| formula | method | remark | effective metal work function [eV] |
|---|---|---|---|
| a-ZrO₂ with a crystalline AgZr metal gate | ML-r²SCAN | a learned potential made the glass; this method failed a lab check | 3.62 |
| Ta3Ru on amorphous HfSiO4 with 2 O/nm² between them | ML-r²SCAN | a learned potential made the glass; this method failed a lab check | 4.27 |
| a-Al₂O₃ with a largely disordered PtZr metal gate, with 7 interfacial O atoms per nm² | ML-r²SCAN | a learned potential made the glass; this method failed a lab check | 4.12 |
| a-ZrO₂ with a Tc₃Ru metal gate | ML-r²SCAN | a learned potential made the glass; this method failed a lab check | 4.28 |
| a-Al₂O₃ with a Tc₃Ta metal gate | ML-r²SCAN | a learned potential made the glass; this method failed a lab check | 4.11 |
| a-HfSiO₄ with a NiW metal gate | ML-r²SCAN | a learned potential made the glass; this method failed a lab check | 4.42 |
| a-ZrO₂ with a crystalline CdNb metal gate | ML-r²SCAN | a learned potential made the glass; this method failed a lab check | 3.67 |
| a-Al₂O₃ with a crystalline Cd metal gate, with 7 interfacial O atoms per nm² | ML-r²SCAN | a learned potential made the glass; this method failed a lab check | 5.26 |
| a-SiO₂ with a Co₃W metal gate | ML-r²SCAN | a learned potential made the glass; this method failed a lab check | 4.26 |
| a-HfO₂ with a largely disordered Mo₃Ru metal gate, with 4.5 interfacial O atoms per nm² | ML-r²SCAN | a learned potential made the glass; this method failed a lab check | 4.46 |
| a-Al₂O₃ with a largely disordered ZrTl metal gate | ML-r²SCAN | a learned potential made the glass; this method failed a lab check | 3.75 |
| a-ZrO₂ with a ZrPb metal gate | ML-r²SCAN | a learned potential made the glass; this method failed a lab check | 3.74 |
| crystalline TaAlN2 on amorphous Al2O3 | ML-r²SCAN | a learned potential made the glass; this method failed a lab check | 4.03 |
| a-HfSiO₄ with a crystalline NbZrN₂ metal gate | ML-r²SCAN | a learned potential made the glass; this method failed a lab check | 4.13 |
| a-ZrO₂ with a crystalline TiC metal gate, with 2 interfacial O atoms per nm² | ML-r²SCAN | a learned potential made the glass; this method failed a lab check | 3.58 |
| Ag3Hf on amorphous Al2O3 | ML-r²SCAN | a learned potential made the glass; this method failed a lab check | 3.93 |